According to ML-r2SCAN, Ca$_{4}$(CN$_{2}$)N$_{2}$ (Pnma, #62) (300 K) has a κ$_{L}$ (isotopically pure) of 2.17 W/m·K.